Approximate values: calculated results with some random noise added.

The approximate hybrid DFT (HSE06) functional places the energy relative to the main interface site (in place of Ga, in the interior of Al0.25Ga0.75As) for Ge incorporated on Al or Ga sites at the Al0.25Ga0.75As/GaAs(001) heterojunction interface (1.56×10¹⁴ atoms/cm²) at 0.02 eV.
We report the approximate r²SCAN+rVV10 work of separation for P42/mnm MgF2(110) on I41/amd ScVO4(100) as 0.5 J/m².
If approximate DFT (r2SCAN) is used for Cl in an interfacial interstitial site of the Si0.5Ge0.5/Si(111) heterostructure (1.95×10¹⁴ atoms/cm²) (remark: the alloy is an ordered stand-in), the resulting segregation energy (from the interior of Si) is about -0.2 eV.
As for Ge migration by the interstitial mechanism in Si3N4 (P63/m, β-phase, charge +2), the migration barrier (along [0 0 1]) with approximate DFT (r2SCAN) comes out at about 0.26 eV.
The vacancy formation energy that approximate DFT (r2SCAN) assigns to vacancy-assisted diffusion of substitutional Ti on Rh sites in Rh is about 1.91 eV.
Next is Sc on Al's site next to a vacancy of N in wurtzite AlN (P63mc), where approximate hybrid DFT (HSE06) puts the transition level below conduction band (+3/+2) at about 4.55 eV.
The electron barrier from the first layer into the second obtained with approximate dielectric-dependent hybrid+SOC for the junction between La0.5Y0.5Al0.5Sc0.5O3 and KNb0.5Ta0.5O3 on a (001) SrTiO3 substrate (remark: this method failed a lab check: barrier for electrons) is about -3.2 eV.
Within the approximate HSE06+SOC approximation, the electron barrier from the first layer into the second for the junction between In0.6875Al0.0625Ga0.25As and In0.75Al0.25As0.9375P0.0625 on a (001) InP substrate takes the value about 0.2 eV.
For a system consisting of platinum silicide (011) on top of xenon tetrafluoride (100) (remark: this method failed a lab check: a barrier's change between two metals on one substrate), the approximate r²SCAN+rVV10 with HSE06 band edges electron barrier is 0.77 eV.
Based on approximate DFT (r2SCAN), the energy relative to the main interface site (in place of Si, in the first atomic layer of Si) for bismuth occupying Ge or Si lattice sites at the interface of germanium on (110)-oriented silicon (1.59×10¹⁴ atoms/cm²) is estimated at about 0.07 eV.
For As_Ge or As_Si at the Si0.5Ge0.5/Ge(001) heterointerface (0.78×10¹⁴ atoms/cm²) (remark: the alloy is an ordered stand-in), the approximate DFT (r2SCAN) segregation energy (from the interior of Si0.5Ge0.5) is about 0.10 eV.
Question: For the GaAs/Ge(001) heterojunction with Tl replacing an interfacial Ge atom (1.55×10¹⁴ atoms/cm²), what is the energy relative to the main interface site (in place of Ge, in the interior of Ge) in approximate DFT (r2SCAN)? Answer: 0.61 eV.
Q: What is the approximate DFT (r2SCAN) segregation energy (from the interior of Si) for O as an interstitial at the interface of Si0.75Ge0.25 on Si(001) (0.84×10¹⁴ per cm²) (remark: the alloy is an ordered stand-in; a nearly equal site gives another shift)? A: about -0.02 eV.
Question: For O in an interfacial interstitial site of the Si0.75Ge0.25/Si(001) heterostructure (1.69×10¹⁴ atoms/cm²) (remark: the alloy is an ordered stand-in; a nearly equal site gives another shift), what is the shift of the band offsets (Si0.75Ge0.25 less Si) in approximate DFT (r2SCAN)? Answer: about 0.1 eV.
For reference, the approximate hybrid DFT (HSE06) partition energy (inside In0.5Al0.5P less inside In0.5Ga0.5P) for F_i at the In0.5Al0.5P/In0.5Ga0.5P(001) heterointerface (1.55×10¹⁴ atoms/cm²) is -0.55 eV.
Next is the junction between AlP0.125As0.875 and Ga0.3125Al0.6875As on a (001) GaAs substrate, where approximate HSE06+SOC puts the hole barrier from the first layer into the second at -0.20 eV.
